Surrogate-model predictions for possibly hypothetical materials.

Crystal, Space group, Functional, Onset of direct absorption at 10 per μm [eV]
Cs4Na2BiP, P-6m2, ML-r2SCAN shifted to the HSE06 gap with spin–orbit coupling, 1.5
KNaHgTe, F-43m, ML-r2SCAN+rVV10 shifted to the HSE06 gap, 2.3
Mg6SnO8, Fm-3m, ML-r2SCAN shifted to the HSE06 gap, 6.3
MoAc2NiO6, C2/m, ML-r2SCAN+U shifted to the HSE06 gap, 2.9
CsKMo2P4O14, P21/m, ML-r2SCAN+U shifted to the HSE06 gap, 5.8
KNp(PO4)2, R32, ML-r2SCAN shifted to the HSE06 gap, 3.6
Na3PdSc3O8, C2/m, ML-r2SCAN shifted to the HSE06 gap, 4.2
InTaS4, C2/m, ML-r2SCAN shifted to the HSE06 gap, 1.8
Rb4ZnSnBi2Te8, R-3m, ML-r2SCAN+rVV10 shifted to the HSE06 gap, 1.7
InAcO3, P21/m, ML-r2SCAN shifted to the HSE06 gap, 4.7
C16H6MnN10, P21/c, ML-r2SCAN+rVV10 shifted to the HSE06 gap, 3.9
BaFe3O(PO4)3, P21/m, ML-r2SCAN+U shifted to the HSE06 gap, 4.1
Sr2Ca2BiSbO, I4mm, ML-r2SCAN+rVV10 shifted to the HSE06 gap, 2.5
NaNi2AlO6, C2/m, ML-r2SCAN+U shifted to the HSE06 gap, 3.4
TlCuThSe2Te, Cmcm, ML-r2SCAN+rVV10 shifted to the HSE06 gap, 2.8
cubic double perovskite lead lutetium tantalate, -, ML-r2SCAN shifted to the HSE06 gap with spin–orbit coupling, 3.8